# Surrogate-model predictions for materials that may not exist (not simulated directly)

Q: What does ML-r²SCAN give for Ti₄PtN₃ (10-17) (R-3m)?
A: The workfunction is 3.4 eV.

Task: estimate the ML-r²SCAN result for NbCaSi₃ (21-30) (P6₃/mmc).
Answer: workfunction 4.0 eV

Task: estimate the ML-r2SCAN+rVV10 result for BaSr₃Al₂Si₆Pt₆Au₂ (100) (Cmm2).
Answer: workfunction 3.7 eV

Task: estimate the ML-r²SCAN result for FeCu₃S₄ (11-20) (P3m1).
Answer: workfunction 5.8 eV

Q: What does ML-r²SCAN give for Au₅Sc₆ (123) (Immm)?
A: The workfunction is 3.5 eV.

Q: What does ML-r²SCAN give for Ti₃OAs (111) (Pm-3m)?
A: The workfunction is 4.2 eV.

Task: estimate the ML-r²SCAN result for the (015) surface of CaRuRh (Imma).
Answer: workfunction 3.4 eV

Task: estimate the ML-r2SCAN+rVV10 result for Cu₂SrBa (0001) (P-6m2).
Answer: workfunction 2.7 eV